Surrogate-model predictions

When the complex formed by a Sc dopant on a Hf site and a Na dopant on a Hf site in monoclinic hafnium dioxide is calculated with estimated HSE06, the pair binding energy (Na_Hf× + Sc_Hf′ -> (Na_Hf–Sc_Hf)′, positive means attraction) is 0.58 eV.